Machine-learning estimates, not calculations

wurtzite gallium(III) nitride (P63mc), Zn–La complex (Zn_Ga–La_Ga) | ML-HSE06 (remark: shallow levels aren't counted) | (0/−) defect level below the bottom of the conduction band 2.4 eV
bixbyite indium sesquioxide (Ia-3), C–Ti complex (C_i–Ti_In) | ML-estimated HSE06 | association energy (isolated defects minus complex) for Ti_In• + C_i•••• → (Ti_In–C_i)••••• -0.76 eV
ordered ferroelectric hafnium zirconate, Fe hopping between interstitial positions, neutral | surrogate HSE06 | migration barrier 1.45 eV
monoclinic hafnium dioxide (P21/c), Ta–As complex (Ta_Hf–As_Hf) | ML-HSE06 | association energy (isolated defects minus complex) for As_Hf′ + Ta_Hf• → (As_Hf–Ta_Hf)× 0.37 eV
rutile titania (P42/mnm), H–Ge complex (H_i–Ge_Ti) | ML-predicted HSE06 | association energy (isolated defects minus complex) for Ge_Ti× + H_i× → (Ge_Ti–H_i)× -0.01 eV
alpha-quartz silicon dioxide (P3221), vanadium in an interstitial position complexed with an As-on-Si substitution | ML-HSE06 | association energy (isolated defects minus complex) for As_Si• + vanadium_i•• → (As_Si–vanadium_i)••• -1.8 eV
hexagonal germanium oxide, vanadium in an interstitial position complexed with Li in an interstitial position | surrogate HSE06 | association energy (isolated defects minus complex) for neutral pair from neutral constituents 2.19 eV
4H-carborundum, vacancy–Pd complex (V_Si–Pd_Si) | estimated HSE06 | association energy (isolated defects minus complex) for Pd_Si• + V_Si× → (Pd_Si–V_Si)• 0.87 eV
beta-Si3N4 (P63/m), Mn on Si's site next to a vacancy of N | estimated HSE06 | association energy (isolated defects minus complex) for neutral pair from neutral constituents 3.21 eV
zinc-blende SiGe, B–Ag complex (B_Si–Ag_Ge), ordered mixed crystal | estimated HSE06 | association energy (isolated defects minus complex) for Ag_Ge× + B_Si′ → (Ag_Ge–B_Si)′ 0.23 eV
wurtzite AlN (P63mc), vacancy of Al next to interstitial N | surrogate HSE06 (remark: shallow levels aren't counted) | (2−/3−) defect level above the top of the valence band 4.39 eV
bromellite (beryllia), H–Sb complex (H_i–Sb_Be) | ML-HSE06 | association energy (isolated defects minus complex) for Sb_Be• + H_i• → (Sb_Be–H_i)•• 0.06 eV
diamond cubic elemental silicon (Fd-3m), vanadium in an interstitial position complexed with C in an interstitial position | ML-HSE06 | association energy (isolated defects minus complex) for C_i′ + vanadium_i× → (C_i–vanadium_i)′ 2.24 eV
zinc-blende gallium(III) phosphide (F-43m), vanadium in an interstitial position complexed with a Zn-on-Ga substitution | estimated HSE06 | association energy (isolated defects minus complex) for neutral pair from neutral constituents 2.31 eV
corundum aluminium oxide, diffusion of the As_O-V_O complex, +3 charge state | estimated r2SCAN | migration barrier 2.74 eV
β-gallia, C hopping between interstitial positions, +2 charge state | ML-estimated r2SCAN | migration barrier 1.36 eV
zinc-blende indium(III) phosphide (F-43m), N–Cu complex (N_i–Cu_In) | ML-predicted HSE06 | association energy (isolated defects minus complex) for Cu_In× + N_i• → (Cu_In–N_i)• 0.95 eV
InGaZnO4 (P2/m), Mg on Ga's site next to Y on Zn's site, an ordered alloy | ML-predicted HSE06 | association energy (isolated defects minus complex) for Fermi energy at the conduction band edge 0.41 eV
zinc-blende cadmium(II) telluride, F–As complex (F_Te–As_Te) | ML-HSE06 | association energy (isolated defects minus complex) for Fermi energy at mid-gap 0.45 eV
2H-tungsten disulphide, Li–F complex (Li_i–F_S) | surrogate HSE06 (remark: shallow levels aren't counted) | (+/0) defect level above the top of the valence band 0.66 eV
monoclinic ZrO2 (P21/c), vacancy of O next to interstitial Be | ML-HSE06 (remark: shallow levels aren't counted) | (2+/0) defect level above the top of the valence band 4.4 eV
zinc-blende gallium(III) arsenide, N–Si complex (N_i–Si_As) | surrogate HSE06 | association energy (isolated defects minus complex) for neutral pair from neutral constituents 1.34 eV
rhombohedral yttrium oxide fluoride, Mn hopping between interstitial positions, +3 charge state | estimated r2SCAN | migration barrier 2.08 eV
cubic calcium difluoride (CaF2) (Fm-3m), F–Cl complex (F_i–Cl_i) | estimated HSE06 (remark: shallow levels aren't counted) | (−/2−) defect level above the top of the valence band 4.85 eV
rutile SnO2 (P42/mnm), Si on Sn's site next to interstitial Cu | estimated HSE06 (remark: shallow levels aren't counted) | (2+/+) defect level above the top of the valence band 1.71 eV
Y3Al5O12 (Ia-3d), As migration by the interstitial mechanism, garnet, charge +5 | ML-HSE06 | migration barrier 1.75 eV
hexagonal La2O3 (P-3m1), Se on O's site next to Zn on La's site | estimated HSE06 (remark: shallow levels aren't counted) | (7+/5+) defect level above the top of the valence band 0.31 eV
zircon-type hafnium orthosilicate, diffusion of the As_O-V_O complex, -1 charge state | ML-predicted r2SCAN | migration barrier 3.81 eV
diamond-cubic germanium, Ru hopping between interstitial positions, +4 charge state | ML-HSE06 | migration barrier 1.21 eV
wurtzite zinc(II) oxide, Ru hopping between interstitial positions, +3 charge state | estimated HSE06 | migration barrier 1.29 eV
CuAu-I ordered InGaAs2 (P-4m2), Li on Ga's site next to Y on Ga's site, an ordered alloy | estimated HSE06 | association energy (isolated defects minus complex) for Li_Ga′ + Y_Ga× → (Li_Ga–Y_Ga)′ 0.12 eV
orthorhombic yttrium trifluoride, Sb hopping between interstitial positions, -1 charge state | ML-r2SCAN | migration barrier 0.63 eV